Surrogate-model predictions

crystal & space group & system & theory & migration barrier [eV] \\
\hline
monoclinic HfO$_2$ & P2$_1$/c & interstitial Pd (Pd$_{i}$) diffusion, q=0 & ML-predicted r²SCAN & 2.34 \\
bixbyite Sc$_2$O$_3$ & Ia$\bar{3}$ & interstitial Co (Co$_{i}$) diffusion, q=+3 & estimated r²SCAN & 2.14 \\